Estimates, from a fitted model

For each compound: ML-estimated average atomic volume [Å³]; ML-estimated melting temperature [K]; ML-estimated linear thermal expansion coefficient [10⁻⁶/K]
Cl4F5NSW: 20.5 330 29.3
Ge6H4N6NiO2 (P21/m): 12.83 1100 8.7
H4K5NO17Sn5Zn4: 13.97 1200 13.8
BaCsH3: 25.0 920 20.3
B12Co5H22O14: 8.70 610 19.9
Ag2NaSe2 (Pnma): 22.6 1000 27.4
Eu5P6Sn2: 25.8 1500 12.7
Cs2Ta6PbI2.7Cl15.3: 27.2 930 21.4
Ca3Sb4Si2: 28.6 1300 13.1
KTi3InO8: 13.29 1700 8.3
TiGeRhAu: 15.20 1600 13.3
AuBa4F2H4: 21.2 1200 19.9
CaFe2Zr4: 21.0 1200 11.8
Mn2NaO6Tl: 10.90 1400 11.7
F2NaRb: 17.37 1000 31.2
BeSe4Te: 25.2 820 18.3
CaF3H8N2Te10: 19.84 600 23.0
BiCaIn (Pnma): 30.2 990 19.0
CrCsH3MoO8: 14.73 660 29.6
BrCuErO6Se2: 16.07 1100 14.0
O3PdRbSm: 16.02 1700 12.2
LiH4Ru3OF7: 10.25 720 18.6
BaTm2CoO5: 13.45 2100 11.5
CeGaIn (P-62m): 25.3 1500 14.2
Li2O40P12Sr6Zn3: 12.42 1300 13.2
CFe3Sn: 11.72 1400 11.1
BrLaNb2O7Rb2: 17.59 1500 16.6
AgAuO6Sr4: 15.62 1700 12.5
C2F3GdO6Sr2: 12.67 1300 14.8
BiCl4Cs (P21/c): 32.8 700 32.7
K0.08Na0.92Si2As3: 23.7 1000 15.5
Os4PrSn12: 22.1 1500 11.4